{"compound": "SrCuSi₃", "space_group": "I4mm", "system": "(111) face", "method": "ML-r2SCAN", "γ_surf [J/m2]": 0.9}
{"compound": "interface between TiB₂ and Ga₂AsP(001)", "method": "ML-r2SCAN with HSE06 band edges", "remark": "this method failed a lab check", "n-type barrier height [eV]": 0.9}
{"compound": "LiAlSnTe₄", "space_group": "I4̄", "method": "ML-PBEsol", "shear modulus G [GPa]": 12}
{"compound": "Na2ZrSnTe4", "space_group": "P2/c", "method": "ML-HSE06", "predicted electronic band gap [eV]": 0.7}
{"compound": "amorphous As54Zr46 oxynitride with 45% N", "method": "ML-r2SCAN with HSE06's shift", "remark": "a learned potential made the glass; this method failed a lab check", "predicted optical band gap Eg from the Tauc plot [eV]": 3.1}
{"compound": "ZrPtN", "space_group": "P63/mmc", "system": "(0001) surface", "method": "ML-r2SCAN", "E_ads(O) from r2SCAN [eV]": 1.5}
{"compound": "a-Lu₀.₆Ta₀.₄O₁.₉ on a Si substrate", "method": "ML-r2SCAN with hybrid band edges", "remark": "a learned potential made the glass; this method failed a lab check", "conduction band offset (CBO, Lu₀.₆Ta₀.₄O₁.₉ relative to Si) [eV]": 1.3}
{"compound": "amorphous silicon tantalum yttrium titanium oxide (Si₀.₄₉Ta₀.₂₆Y₀.₁₅Ti₀.₁O₂.₀₅₅)", "method": "ML-r2SCAN", "remark": "a learned potential made the glass", "energy of formation (E_form) [eV/atom]": -3.1}
{"compound": "a-Y₃₇.₁Zr₆B₂.₈O₁₉N₃₅.₂", "method": "ML-r2SCAN+rVV10", "remark": "a learned potential made the glass", "mass density ρm [g/cm³]": 5.0}
{"compound": "AgZnAlS₃", "space_group": "Cm", "method": "ML-HSE06 with spin-orbit coupling", "predicted electronic band gap [eV]": 2.5}
{"compound": "Cs2CoFeS4", "space_group": "Fddd", "system": "(133) surface", "method": "ML-RPBE", "ΔE_ads(OH) at the RPBE level [eV]": 0.7}
{"compound": "P-3m1 Sm2O2S(0001) on F-43m InP(100)", "method": "ML-r2SCAN+rVV10 with HSE06 band edges", "remark": "4f levels left out", "VBM of Sm₂O₂S relative to InP [eV]": -1.4}
{"compound": "ZnCN2", "space_group": "I-42d", "system": "Li on Zn's site", "method": "ML-r2SCAN with HSE06 band edges", "remark": "further charges may be stable", "ε(−/0) − Ev [eV]": 1.1}
{"compound": "Zn2V2O7", "space_group": "C2/m", "method": "ML-r2SCAN+U+rVV10", "average electron effective mass [m0]": 2.0}
{"compound": "La₄Pr₄Zr₅Sc₅As₄", "space_group": "C2/m", "system": "(110) face", "method": "ML-r2SCAN+rVV10", "γ_surf [J/m2]": 1.3}
{"compound": "Al(111) bonded to rock salt-structured BaO(001)", "method": "ML-r2SCAN+rVV10 with HSE06 band edges", "n-type barrier height [eV]": 0.4}